Within ML-r²SCAN, the (20-21) surface of SrGa2Ti3 in P6/mmm is found to have an E_ads(S) from r2SCAN of -3.7 eV.

Within ML-r²SCAN, Nd₅Ge₃C (11-22) in #193 is found to have an E_ads(O) from r2SCAN of -2.7 eV.

The (310) surface of LiZn4CrF12 in P21212 was studied in an ML model of the study of adsorption in HSE06 (starting from r2SCAN's structures), where its CO adsorption energy (HSE06) equals -0.7 eV.

Within ML-RPBE, Cu₅Ni₅As₂Pt₁₂ (123) in #71 is found to have an adsorption energy of atomic hydrogen at the GGA-RPBE level of -0.4 eV.

Within ML-BEEF-vdW, on RPBE's structures, the (011) surface plane of titanium gallium silicide TiGa₂Si in #51 is found to have a H adsorption energy (BEEF-vdW) of 0.0 eV.

HgCu₄In₄ZnS₁₀ (001) in #2 was studied in an ML model of the study of adsorption in HSE06+D4 (starting from r2SCAN's structures), where its ΔE_ads(CO) at the HSE06-D4 level equals -0.6 eV.

Within ML-RPBE, the (01-12) surface plane of manganese cobalt hydride Mn₂CoH₆ in #166 is found to have an adsorption energy of atomic nitrogen at the GGA-RPBE level of 0.8 eV.

The (211) surface plane of vanadium gallium nitride V₃Ga₂N in #213 was studied in ML-RPBE, where its adsorption energy of atomic hydrogen at the GGA-RPBE level equals -0.8 eV.